Machine-learning estimates, not calculations

At the surrogate r2SCAN+rVV10 level, P63/mmc Nb2GaC(10-10) on Fm-3m HgPo(110) shows an interface separation energy of 1.82 J/m2.
At the surrogate r2SCAN+rVV10 level, Mo(110) deposited on WO₃(1̄01) (remark: this method failed a lab check: a work of adhesion's change between two substrates) shows a work of interfacial separation per unit area of 1.37 J/m2.
According to surrogate r2SCAN+rVV10, the orthorhombic Sr₃SiO(010)/SiO₂(110) (I4̄2d) interface has an interface separation energy of 2.8 J/m2.
At the surrogate r2SCAN+rVV10 level, the cubic LaCd(111)/hexagonal Ti₃Al(0001) interface shows an interface separation energy of 2.45 J/m2.